The following values are all machine-learning estimates of the named functional's results, rather than calculations or measurements. Some random noise has been added.

For reference, the estimated r2SCAN interfacial segregation energy for an interstitial Ta atom at the interface between Ga and Si(111) (remark: an idealized interface) is -3.2 eV.
Estimated impurity-modified work of separation for the interface between Ag(111) and MoO2(-101) containing S at a dose of 1.1e15 cm^-2 (remark: this method has passed no lab check, and failed one on pairs that react) (estimated r²SCAN+rVV10): 0.62 J/m^2.
Modelling the complex formed by cobalt incorporated on the scandium sublattice and yttrium incorporated on the scandium sublattice in C-type scandium oxide with estimated HSE06, one finds that the complex binding energy (neutral pair from neutral constituents, isolated defects minus complex) is about 0.2 eV.
Checked the estimated HSE06 incremental binding energy (separate cluster and interstitial minus the combined complex, all neutral) for Zn at an interstitial site held at a vacancy whose nearest neighbours include four N in α-Ge and got 2.1 eV.
The estimated r2SCAN value of the interfacial segregation energy for interstitial Ag at the plane of contact between ZrGe2 and Si(001) (remark: an idealized interface) is -1.95 eV.
